Estimates for ideal, clean interfaces

crystal  method  remark  result
cubic Li₂AgSb(100) covered by orthorhombic NiSb₂(101)  ML-predicted r2SCAN+rVV10  this method failed a lab check: work of separation  interface separation energy 1 J m⁻²
Fm-3m Rh(111) on P2/c GdTaO4(010)  ML-predicted r2SCAN+rVV10  this method failed a lab check: work of separation  interface separation energy 1.11 J m⁻²
cubic Y₂C₃(100) covered by cubic SrPd₂(100)  ML-predicted r2SCAN+rVV10  -  interface separation energy 2.71 J m⁻²
cubic MgO(100) covered by rhombohedral KPrS₂(0001)  ML-predicted r2SCAN+rVV10  -  interface separation energy 0.22 J m⁻²
monoclinic SrAl₄O₇(110) covered by monoclinic GdTaO₄(010)  ML-predicted r2SCAN+rVV10  -  interface separation energy 1.64 J m⁻²
cubic PbF₂(110) covered by tetragonal Cu₂CdSiTe₄(110)  ML-predicted r2SCAN+rVV10  -  interface separation energy 0.47 J m⁻²
cubic InP(100) covered by hexagonal Zr(101̄1)  ML-predicted r2SCAN+rVV10  this method failed a lab check: work of separation  interface separation energy 3.68 J m⁻²
hexagonal AlB₂(101̄2) covered by orthorhombic Hf₃AlN(021)  ML-predicted r2SCAN+rVV10  -  interface separation energy 4.31 J m⁻²
cubic YIr₂(111) covered by orthorhombic Cu₃Al(100)  ML-predicted r2SCAN+rVV10  -  interface separation energy 3.31 J m⁻²
B-terminated MgB₂(0001) covered by Mo(110)  ML-predicted r2SCAN+rVV10  this method has passed no lab check, and failed one on pairs that react  work of interfacial separation per unit area 6.21 J m⁻²
trigonal Mg₃Sb₂(101̄1) covered by cubic ZnTe(110)  ML-predicted r2SCAN+rVV10  -  interface separation energy 0.34 J m⁻²
cubic TiRe(111) covered by orthorhombic V₃B₄(001)  ML-predicted r2SCAN+rVV10  -  interface separation energy 5.61 J m⁻²
cubic V(100) covered by cubic NiSi₂(110)  ML-predicted r2SCAN+rVV10  -  interface separation energy 3.79 J m⁻²
tetragonal CoPt(101) covered by cubic NbN(100)  ML-predicted r2SCAN+rVV10  -  interface separation energy 2.76 J m⁻²
hexagonal Ta₄AlC₃(0001) covered by cubic Ta(100)  ML-predicted r2SCAN+rVV10  -  interface separation energy 4.4 J m⁻²
hexagonal Hf₂S(0001) covered by hexagonal HfB₂(101̄1)  ML-predicted r2SCAN+rVV10  -  interface separation energy 4.34 J m⁻²
I4/mmm NbPd3(112) on P6/mmm HfB2(0001)  ML-predicted r2SCAN+rVV10  -  interface separation energy 5.05 J m⁻²
orthorhombic MgGeN₂(010) covered by monoclinic HfZrO₄(102) [ferroelectric hafnia (210)]  ML-predicted r2SCAN+rVV10  -  interface separation energy 1.87 J m⁻²
orthorhombic Sr₂Nb₂O₇(010) covered by orthorhombic V₃B₄(001)  ML-predicted r2SCAN+rVV10  this method failed a lab check: work of separation  interface separation energy 2.12 J m⁻²
cubic MgAl₂O₄(100) covered by orthorhombic LaRh(010)  ML-predicted r2SCAN+rVV10  this method failed a lab check: work of separation  interface separation energy 2.21 J m⁻²
orthorhombic Ti₆Ge₅(010) covered by cubic Fe₄N(100)  ML-predicted r2SCAN+rVV10  -  interface separation energy 4.3 J m⁻²
rhombohedral NaInS₂(101̄1) covered by trigonal SiTe₂(0001)  ML-predicted r2SCAN+rVV10  this method failed a lab check: work of separation  interface separation energy 0.24 J m⁻²
BaO-terminated BaTiO₃(001) covered by Pt(001)  ML-predicted r2SCAN+rVV10  this method failed a lab check: a work of adhesion's change between two substrates  work of interfacial separation per unit area 0.93 J m⁻²
orthorhombic Co₂Si(001) covered by monoclinic NbTe₂(101̄)  ML-predicted r2SCAN+rVV10  -  interface separation energy 1.6 J m⁻²